Approximate values from a learned model for materials that may not exist (not first-principles results).

With ML-r2SCAN, we obtain for a dilute Sb solute in Ga [P63/mmc] a heat of solution from its element of 0.8 eV.
With ML-r2SCAN, we obtain for CuLaZn<sub>2</sub> [Pnma] a resistivity at 300 K of 88 μΩ cm.